Surrogate-model predictions

formula, theory, remark, result
Fm-3m Ac(100) on Cmcm VB(010), ML-r²SCAN+rVV10, -, work of interfacial separation 2.37 J m-2
cubic Cs(100)/orthorhombic CaCl₂(110) junction, ML-r²SCAN+rVV10, this method failed a lab check: work of separation, work of interfacial separation 0.3 J m-2
cubic MgO(100)/tetragonal AgInSe₂(110) junction, ML-r²SCAN+rVV10, -, work of interfacial separation 0.35 J m-2
trigonal NiTe₂(0001)/rhombohedral RbTmO₂(10-11) junction, ML-r²SCAN+rVV10, this method failed a lab check: work of separation, work of interfacial separation 0.37 J m-2
rhombohedral AgScO₂(01-12)/rhombohedral MgAl₂Se₄(0001) junction, ML-r²SCAN+rVV10, -, work of interfacial separation 0.39 J m-2
cubic Ti₃InN(111)/cubic Al(110) junction, ML-r²SCAN+rVV10, -, work of interfacial separation 2.93 J m-2
Pd(001) on Nb2O5(111) (B-type pentoxide structure), ML-r²SCAN+rVV10, this method failed a lab check: a work of adhesion's change between two substrates, work of separation (WoS) 1.13 J m-2
cubic ScPt₃(110)/orthorhombic Cu₃Ge(001) junction, ML-r²SCAN+rVV10, -, work of interfacial separation 3.46 J m-2